Surrogate-model predictions for possibly hypothetical materials (not calculations)

AuHf$_{2}$S$_{6}$V$_{3}$ in P-62m by ML-r²SCAN → ν 0.26
AgCu2GaS4 in I-42m by ML-r²SCAN → ν 0.40